Machine-learning estimates, not calculations

compound & functional & remark & ideal work of separation [J m⁻²] \\
\hline
P6$_{3}$/mmc Hf (10-10)/I4/mmm Ba$_{2}$PbO$_{4}$ (001) stack & estimated r2SCAN+rVV10 & this method failed a lab check: work of separation & 3.11 \\
Ti$_{2}$N (101) (anti-rutile type)–Pt$_{3}$Sn (111) interface & estimated r2SCAN+rVV10 & this method has passed no lab check, and failed one on pairs that react & 3.69 \\
P-3m1 Cs2PtC2(10-10) on P42/mnm GeO2(100) & estimated r2SCAN+rVV10 & - & 0.53 \\
P-3m1 ZrTe$_{2}$ (0001)/Pm-3m LiTl (110) stack & estimated r2SCAN+rVV10 & - & 0.76 \\
P4$_{1}$2$_{1}$2 TeO$_{2}$ (101)/R-3m YOF (0001) stack & estimated r2SCAN+rVV10 & - & 0.36 \\
Fm-3m Ca (110)/Pm-3m FeRh (100) stack & estimated r2SCAN+rVV10 & - & 2.85 \\
P6$_{3}$/mmc Ta$_{4}$AlC$_{3}$ (0001)/R-3c LaCuO$_{3}$ (11-20) stack & estimated r2SCAN+rVV10 & - & 5.35 \\
Pmmn Ag$_{3}$Sn (001)/P4/mmm CoPt (001) stack & estimated r2SCAN+rVV10 & - & 2.86 \\